ML estimates for real and hypothetical materials.

Y3Nb on amorphous HfO2 with 4.5 O/nm² between them by ML-r²SCAN (remark: a learned potential made the glass; this method failed a lab check) -> effective metal work function 3.32 eV